NaHf2N3 (I4/mmm) | ML-r²SCAN | orientation-averaged linear expansion coefficient α(300 K) 6.6 ×10⁻⁶ K⁻¹
tetragonal CaZrP (P4/nmm) | ML-r²SCAN | orientation-averaged linear expansion coefficient α(300 K) 10.4 ×10⁻⁶ K⁻¹
orthorhombic Pt7ZnGe2 (Cmcm) | ML-r2SCAN, quasi-harmonic to first order | r2SCAN-calculated average linear thermal expansivity at T = 300 K 10.5 ×10⁻⁶ K⁻¹
orthorhombic Sc2HfP (Cmcm) | ML-r2SCAN, quasi-harmonic to first order | r2SCAN-calculated average linear thermal expansivity at T = 300 K 8.9 ×10⁻⁶ K⁻¹
orthorhombic Gd3PdCl7 (Cmc21) | ML-r²SCAN | orientation-averaged linear expansion coefficient α(300 K) 17.8 ×10⁻⁶ K⁻¹
tetragonal La2CoZnBi (P4/mmm) | ML-r2SCAN+rVV10 | orientation-averaged linear expansion coefficient α(300 K) 11.9 ×10⁻⁶ K⁻¹
orthorhombic TiNbNi (Ima2) | ML-r²SCAN | orientation-averaged linear expansion coefficient α(300 K) 8.2 ×10⁻⁶ K⁻¹
orthorhombic V4GeC2 (Cmcm) | ML-r²SCAN | orientation-averaged linear expansion coefficient α(300 K) 7.3 ×10⁻⁶ K⁻¹
tetragonal GaCrTeO6 (P42nm) | ML-r2SCAN, quasi-harmonic to first order | r2SCAN-calculated average linear thermal expansivity at T = 300 K 4.5 ×10⁻⁶ K⁻¹
monoclinic Li7Mg7ScAl2P10 (P21) | ML-r2SCAN+rVV10 | orientation-averaged linear expansion coefficient α(300 K) 12.8 ×10⁻⁶ K⁻¹
tetragonal Ta8Ni6Ru7 (P42/mnm) | ML-r2SCAN, quasi-harmonic to first order | r2SCAN-calculated average linear thermal expansivity at T = 300 K 7.0 ×10⁻⁶ K⁻¹
trigonal SiOS (P-3m1) | ML-r2SCAN, quasi-harmonic to first order | r2SCAN-calculated average linear thermal expansivity at T = 300 K 12.0 ×10⁻⁶ K⁻¹
orthorhombic Nb3SiB (Cmcm) | ML-r2SCAN, quasi-harmonic to first order | r2SCAN-calculated average linear thermal expansivity at T = 300 K 5.7 ×10⁻⁶ K⁻¹
tetragonal BaAgSeF (P4/nmm) | ML-r²SCAN | orientation-averaged linear expansion coefficient α(300 K) 20.9 ×10⁻⁶ K⁻¹
monoclinic SrBi2SiO6 (Cc) | ML-r²SCAN | orientation-averaged linear expansion coefficient α(300 K) 10.9 ×10⁻⁶ K⁻¹
rhombohedral LiNb2VC8 (R-3m) | ML-r2SCAN, quasi-harmonic to first order | r2SCAN-calculated average linear thermal expansivity at T = 300 K 10.9 ×10⁻⁶ K⁻¹
LiTa18Cr2O18 (Amm2) | ML-r²SCAN | orientation-averaged linear expansion coefficient α(300 K) 5.6 ×10⁻⁶ K⁻¹
tetragonal Zr8FeNi2B12W4 (P4/nmm) | ML-r2SCAN, quasi-harmonic to first order | r2SCAN-calculated average linear thermal expansivity at T = 300 K 6.0 ×10⁻⁶ K⁻¹
monoclinic Mo5Ru (C2/m) | ML-r2SCAN, quasi-harmonic to first order | r2SCAN-calculated average linear thermal expansivity at T = 300 K 5.9 ×10⁻⁶ K⁻¹
rhombohedral zinc thioaluminate (R32) | ML-r²SCAN | orientation-averaged linear expansion coefficient α(300 K) 7.6 ×10⁻⁶ K⁻¹
triclinic BaEuInSnC6 (P1) | ML-r2SCAN, quasi-harmonic to first order | r2SCAN-calculated average linear thermal expansivity at T = 300 K 10.5 ×10⁻⁶ K⁻¹
tetragonal Ta2Sb (I4/mmm) | ML-r²SCAN | orientation-averaged linear expansion coefficient α(300 K) 7.7 ×10⁻⁶ K⁻¹
Mg11Ir2 (I-43m) | ML-r²SCAN | orientation-averaged linear expansion coefficient α(300 K) 15.3 ×10⁻⁶ K⁻¹
trigonal Mo8Cd2C7 (P3m1) | ML-r2SCAN, quasi-harmonic to first order | r2SCAN-calculated average linear thermal expansivity at T = 300 K 6.8 ×10⁻⁶ K⁻¹
rhombohedral Cd2AlSbSe2 (R3m) | ML-r2SCAN+rVV10, quasi-harmonic to first order | r2SCAN-calculated average linear thermal expansivity at T = 300 K 5.0 ×10⁻⁶ K⁻¹
orthorhombic Ba2CuO3 (Immm) | ML-r²SCAN | orientation-averaged linear expansion coefficient α(300 K) 13.1 ×10⁻⁶ K⁻¹
cubic Ag3In (Pm-3n) | ML-r²SCAN | orientation-averaged linear expansion coefficient α(300 K) 23.3 ×10⁻⁶ K⁻¹
rhombohedral YAl(BO3)2 (R-3) | ML-r2SCAN, quasi-harmonic to first order | r2SCAN-calculated average linear thermal expansivity at T = 300 K 4.4 ×10⁻⁶ K⁻¹
tetragonal Ni2SnO4 (P4/mmm) | ML-r2SCAN, quasi-harmonic to first order | r2SCAN-calculated average linear thermal expansivity at T = 300 K 6.5 ×10⁻⁶ K⁻¹
monoclinic SrB2O3(OH)2 (P21) | ML-r2SCAN+rVV10, quasi-harmonic to first order | r2SCAN-calculated average linear thermal expansivity at T = 300 K 10.7 ×10⁻⁶ K⁻¹
cubic diiron arsenide (Fm-3m) | ML-r²SCAN | orientation-averaged linear expansion coefficient α(300 K) 14.8 ×10⁻⁶ K⁻¹
orthorhombic YTmO3 (Pnma) | ML-r2SCAN+rVV10, quasi-harmonic to first order | r2SCAN-calculated average linear thermal expansivity at T = 300 K 8.0 ×10⁻⁶ K⁻¹